Task: estimate the ML-r²SCAN shifted to the HSE06 gap result for H₃La₂P [P-3m1].
Answer: refractive index for 589 nm light polarised normal to the c axis 3.62

Q: What does ML-r2SCAN give for Ni₉SbSi₂ [P4/mmm]?
A: The root-mean-square Fermi velocity is 2.63 ×10⁵ m/s.

Task: estimate the ML-r²SCAN+U result for titanium(III) oxyfluoride (TiOF) [Pmmn].
Answer: constant-volume specific heat capacity at 298 K 0.716 J/(g K)

Task: estimate the ML-r2SCAN result for O₄Pu₃Te [Pmn2₁].
Answer: energetic preference for ferromagnetism over the lowest-lying alternative ordering 10 meV per magnetic atom